{"formula": "Y2Pd3GaCo4", "sg": "P-4m2", "xc": "ML-r²SCAN", "quasi-static Q_LSPR (−ε_1/ε_2) at 633 nm": 0.32}
{"formula": "orthorhombic Cs2RhIrGa", "sg": "Imm2", "xc": "ML-r²SCAN", "universal elastic anisotropy index": 5.5}
{"formula": "trigonal SrZr5ScZnTe2Ru8", "sg": "P-3m1", "xc": "ML-r2SCAN+rVV10", "volume per atom [Å³/atom]": 18.2}
{"formula": "monoclinic ZrNF", "sg": "P21/c", "xc": "ML-r²SCAN", "vibrational free energy F_vib at T = 200 K [meV atom⁻¹]": 54.6}
{"formula": "TaNi2Pd2Ru6", "sg": "C2/m", "xc": "ML-r²SCAN", "lowest unscreened intraband plasma energy over electric-field directions [eV]": 3.24}
{"formula": "monoclinic Hg2IrF7", "sg": "C2/c", "xc": "ML-r²SCAN", "energy distance from the lowest conduction band to the next [eV]": 0.77}
{"formula": "Hf6Zr3ScCu2Ni12", "sg": "P-6m2", "xc": "ML-r²SCAN", "longitudinal acoustic velocity [km/s]": 4.76}
{"formula": "monoclinic SOF2", "sg": "P21", "xc": "ML-r2SCAN+rVV10 and r2SCAN", "(e_31,f²/ε)_max [GPa]": 0.92}
{"formula": "trigonal Sr6IrPt", "sg": "P-31c", "xc": "ML-r²SCAN", "reflectance at 633 nm [%]": 55.1}
{"formula": "monoclinic MgMnHf2O6", "sg": "P21/c", "xc": "ML-r2SCAN+U", "density of states effective mass of holes [m_0]": 11.2}
{"formula": "tetragonal Gd3Hf6Mo13N12", "sg": "I4mm", "xc": "ML-r²SCAN", "lowest plasmon energy [eV]": 16.3}
{"formula": "triclinic CoRu3Sb9Te3", "sg": "P1", "case": "at 300 K", "xc": "ML-r²SCAN", "anharmonic phonon linewidth as a percentage of phonon frequency (weighted by heat capacity)": 0.40}